Q: What does ML-DFT (r2SCAN) give for MoPt2Si3 on ZnS(001)?
A: The interfacial energy σ is 1.16 J m-2.

Task: estimate the ML-DFT (r2SCAN) result for the interface between Nb2Se and gallium nitride (0001).
Answer: interfacial energy σ 0.75 J m-2

Task: estimate the ML-DFT (r2SCAN) result for the interface between titanium monosulfide and indium arsenide (100).
Answer: interfacial energy σ 0.78 J m-2

Task: estimate the ML-DFT (r2SCAN) result for LuSi on diamond(111).
Answer: interfacial energy σ 3.09 J m-2

Task: estimate the ML-DFT (r2SCAN) result for the interface between vanadium digermanide and Cd2SeTe(001).
Answer: interfacial energy σ 1.06 J m-2

Q: What does ML-DFT (r2SCAN) give for the interface between LaGa2 and aluminum phosphide (001)?
A: The interfacial energy σ is 0.30 J m-2.

Q: What does ML-DFT (r2SCAN) give for the interface between scandium trialuminide and silicon(100)?
A: The interfacial energy σ is 0.94 J m-2.

Task: estimate the ML-DFT (r2SCAN) result for the interface between Pt3Pb and N-terminated diamond(100).
Answer: interfacial energy σ 3.92 J m-2